Estimates for ideal, clean interfaces

[ML-predicted r2SCAN+rVV10] cubic BeS (100) on a trigonal La2O2S (0001) substrate: ideal work of separation (W_sep) = 1.75 J/m^2
[ML-predicted r2SCAN+rVV10] orthorhombic ZrTe5 (021) on a cubic RhSi (110) substrate: ideal work of separation (W_sep) = 0.99 J/m^2
[ML-predicted r2SCAN+rVV10] R-3m Ca2AsI(0001) on Pbcm TlF(100): ideal work of separation (W_sep) = 0.17 J/m^2
[ML-predicted r2SCAN+rVV10] Pnma NiGe(101) on Fddd RuAl2(101) (remark: this method failed a lab check: work of separation): ideal work of separation (W_sep) = 3.22 J/m^2
[ML-predicted r2SCAN+rVV10] hexagonal Ru (10-11) on an orthorhombic Sr2Sn (101) substrate (remark: this method failed a lab check: work of separation): ideal work of separation (W_sep) = 2.5 J/m^2
[ML-predicted r2SCAN+rVV10] orthorhombic V3B4 (001) on a monoclinic MgGeO3 (110) substrate (remark: this method failed a lab check: work of separation): ideal work of separation (W_sep) = 1.87 J/m^2
[ML-predicted r2SCAN+rVV10] cubic Ni (111) on a hexagonal Al5C3N (0001) substrate (remark: this method failed a lab check: work of separation): ideal work of separation (W_sep) = 1.94 J/m^2
[ML-predicted r2SCAN+rVV10] cubic TbHg (100) on a cubic Mo (110) substrate: ideal work of separation (W_sep) = 3.39 J/m^2
[ML-predicted r2SCAN+rVV10] rhombohedral PdCoO2 (0001) on a cubic Au (111) substrate: ideal work of separation (W_sep) = 3.63 J/m^2
[ML-predicted r2SCAN+rVV10] cubic Sc2O3 (110) on a cubic Bi4Si3O12 (110) substrate: ideal work of separation (W_sep) = 1.35 J/m^2
[ML-predicted r2SCAN+rVV10] cubic PtAl (111) on a rhombohedral RbDyO2 (0001) substrate (remark: this method failed a lab check: work of separation): ideal work of separation (W_sep) = 0.63 J/m^2
[ML-predicted r2SCAN+rVV10] La(001) on Li2SiO3(100) (lithium metasilicate structure) (remark: this method failed a lab check: a work of adhesion's change between two substrates): separation work = 0.66 J/m^2
[ML-predicted r2SCAN+rVV10] R-3m Bi(01-12) on P-3m1 SrMg2Bi2(10-11) (remark: this method failed a lab check: work of separation): ideal work of separation (W_sep) = 0.48 J/m^2
[ML-predicted r2SCAN+rVV10] Pm-3m YZn(110) on Pnnm RuSb2(010) (remark: this method failed a lab check: work of separation): ideal work of separation (W_sep) = 2.13 J/m^2
[ML-predicted r2SCAN+rVV10] Fe (110) deposited on MgTiO3 (0001) (remark: this method failed a lab check: a work of adhesion's change between two substrates): separation work = 0.99 J/m^2
[ML-predicted r2SCAN+rVV10] Pd (111) deposited on ZrN (110) (remark: this method has passed no lab check, and failed one on pairs that react): separation work = 3.82 J/m^2
[ML-predicted r2SCAN+rVV10] tetragonal WB (001) on a hexagonal CuS (0001) substrate: ideal work of separation (W_sep) = 2.22 J/m^2
[ML-predicted r2SCAN+rVV10] Zn (0001) deposited on MoB2 (01−12) (remark: this method has passed no lab check, and failed one on pairs that react): separation work = 2.53 J/m^2
[ML-predicted r2SCAN+rVV10] cubic ScPd3 (110) on a tetragonal Hf3Si2 (100) substrate: ideal work of separation (W_sep) = 4.46 J/m^2
[ML-predicted r2SCAN+rVV10] Pm-3m HoMg(100) on P-4m2 Si3Ge(112) [diamond structure (110)] (remark: this method failed a lab check: work of separation): ideal work of separation (W_sep) = 3.13 J/m^2
[ML-predicted r2SCAN+rVV10] cubic Ba3SnO (111) on a tetragonal Y2BiO2 (101) substrate: ideal work of separation (W_sep) = 1.51 J/m^2
[ML-predicted r2SCAN+rVV10] hexagonal Mo2GaC (0001) on a hexagonal Ru (10-10) substrate: ideal work of separation (W_sep) = 5.85 J/m^2
[ML-predicted r2SCAN+rVV10] cubic Fe3O4 (100) on a tetragonal NdOCl (001) substrate (remark: this method failed a lab check: work of separation): ideal work of separation (W_sep) = 0.76 J/m^2
[ML-predicted r2SCAN+rVV10] orthorhombic CuSe2 (101) on a cubic NbC (100) substrate: ideal work of separation (W_sep) = 1.08 J/m^2
[ML-predicted r2SCAN+rVV10] F-43m AlAs(100) on I4/mmm Ba3In2O6(001): ideal work of separation (W_sep) = 1.48 J/m^2
[ML-predicted r2SCAN+rVV10] orthorhombic PtGe2 (010) on a TiO2 (100) (P4_2/mnm) substrate (remark: this method failed a lab check: work of separation): ideal work of separation (W_sep) = 0.69 J/m^2
[ML-predicted r2SCAN+rVV10] P63/mmc VP(10-10) on P213 OsSi(100) (remark: this method failed a lab check: work of separation): ideal work of separation (W_sep) = 3.06 J/m^2
[ML-predicted r2SCAN+rVV10] cubic TaN (100) on an orthorhombic Ag2BaSnS4 (001) substrate (remark: this method failed a lab check: work of separation): ideal work of separation (W_sep) = 1.2 J/m^2
[ML-predicted r2SCAN+rVV10] tetragonal CrO2 (100) on a hexagonal MoP (10-10) substrate: ideal work of separation (W_sep) = 1.96 J/m^2
[ML-predicted r2SCAN+rVV10] I-42m Ag2BaGeS4(110) on R-3m NaLuS2(10-14): ideal work of separation (W_sep) = 0.64 J/m^2
[ML-predicted r2SCAN+rVV10] cubic ThRh3 (100) on a cubic Co2FeGa (111) substrate: ideal work of separation (W_sep) = 5.23 J/m^2
[ML-predicted r2SCAN+rVV10] hexagonal TiSe (10-10) on a tetragonal Ta4N5 (001) substrate: ideal work of separation (W_sep) = 1.1 J/m^2